Predictions of a model fitted to DFT for known or invented materials (not calculations)

In0.9375Al0.0625As/In0.1875Al0.8125As0.625Sb0.375 heterojunction on a (001) In0.375Al0.625Sb substrate by ML-HSE06+SOC (remark: this method failed a lab check) -> ΔEv (In0.9375Al0.0625As relative to In0.1875Al0.8125As0.625Sb0.375) -0.05 eV
crystalline AuRh/a-HfSiO4 by ML-DFT (r2SCAN) (remark: a learned potential made the glass; this method failed a lab check) -> effective gate work function φm,eff 5.40 eV
Cu3Au(111)–PdS2 monolayer interface by ML-r²SCAN+rVV10 with HSE06 band edges (remark: this method failed a lab check) -> Ec − EF at the interface 0.53 eV
(0001) Ge2WN4 surface (P63/mmc) by ML-r²SCAN+rVV10 -> ionization energy 5.29 eV
C15H24CrN3 (R3), carbon-on-hydrogen antisite defect by ML-hybrid DFT (HSE06) (remark: further charges may be stable) -> (-/0) acceptor level above the valence band 3.39 eV
ordered AlTe0.75S0.25 (P63mc) by ML-hybrid DFT (HSE06) -> estimated bandgap 1.44 eV
Al0.4375Ga0.5625As/Ge heterojunction on a (110) Sn substrate by ML-HSE06+SOC (remark: this method failed a lab check) -> ΔEc (Ge relative to Al0.4375Ga0.5625As) -0.45 eV
(010) Y3Zn3In2 surface (Cmcm) by ML-DFT (r2SCAN) -> electron work function 3.25 eV